Output of a DFT surrogate for possibly hypothetical materials (not calculations):

an ML model of a dielectric-dependent hybrid with spin–orbit coupling run on β-Al0.25In0.25Ga1.5O3/β-Al0.75Ga1.25O3 on β-Al0.25Ga1.75O3(010) (remark: this method failed a lab check) finished: CBO (second layer − the first layer) = 0.8 eV